# Surrogate-model predictions for materials that may not exist

| Crystal | Theory | Remark | Predicted Tauc gap [eV] |
|---|---|---|---|
| amorphous P14.2Si13Sn3.7O69 | ML-r2SCAN with HSE06's shift | a learned potential made the glass; this method failed a lab check | 5.3 |